Learned estimates of DFT results for possibly hypothetical materials

[ML-r2SCAN+rVV10] NiS4V2 (P-3m1, no. 164), (0001) surface: surface energy = 0.20 J/m2